CdTe (110) grown on BaSnO3 (100) by ML-r2SCAN+rVV10 (remark: this method failed a lab check) -> separation work 0.62 J m-2
CaMg3SiN4 (space group No. 88), C on the N site, in the growth environment that most promotes this defect by ML-r2SCAN with HSE06 band edges (remark: further charges may be stable) -> defect formation energy at mid-gap 1.56 eV
PbZrO3/AgNbO3 on BaTiO3(001) by an ML model of a dielectric-dependent hybrid with spin–orbit coupling (remark: this method failed a lab check) -> valence-band edge of PbZrO3 above that of AgNbO3 0.06 eV
H7C7NO3 (space group No. 2) by ML-r2SCAN+rVV10 -> E_form -0.30 eV per atom
La2Si2O7/Si3Ge insulator-semiconductor interface by ML-r2SCAN with hybrid band edges (remark: a learned potential made the glass; this method failed a lab check) -> conduction-band offset ΔE_c (La2Si2O7 minus Si3Ge) 2.72 eV
Ce2Ni5Zn2 (space group P-6m2) by ML-r2SCAN meta-GGA -> shear modulus of elasticity 44.6 GPa
MoW deposited on Al2O3 by ML-r2SCAN meta-GGA (remark: a learned potential made the glass; this method failed a lab check) -> effective workfunction Φ_eff 4.00 eV
Al0.625Ga0.375As/In0.5Ga0.5As on AlP(001) by ML-HSE06 with spin–orbit coupling (remark: this method failed a lab check) -> conduction-band edge of In0.5Ga0.5As above that of Al0.625Ga0.375As -0.32 eV
(010) Sc3Cr3Sb2 surface (space group No. 8) by ML-RPBE -> RPBE adsorption energy of C 1.09 eV
Sr3In(CN)3 (space group No. 176), Sr_i migration, ion charge: 2, path: the easiest by ML-HSE06 on a learned potential's paths -> migration energy barrier 0.81 eV
CsAuBr2Cl (space group No. 139) by ML-r2SCAN+rVV10 -> hole mass 0.160 m0
(110) ZrBi2O5 surface (space group No. 15) by ML-r2SCAN+rVV10 -> E_vac − E_VBM 5.26 eV
Ba6ZnH6O10 (space group No. 166) by ML-r2SCAN meta-GGA -> bulk modulus B 56 GPa
LaZn40Cu16Pd7 (space group I4/mmm) by ML-r2SCAN meta-GGA -> E_form -0.21 eV per atom
KSbO3/La0.5Bi0.5ScO3 on K0.5Ag0.5NbO3(001) by an ML model of a dielectric-dependent hybrid with spin–orbit coupling (remark: this method failed a lab check) -> valence-band edge of KSbO3 above that of La0.5Bi0.5ScO3 -1.29 eV
amorphous La53Al28Si19 oxide by an ML model of a learned potential -> density 4.83 g/cm3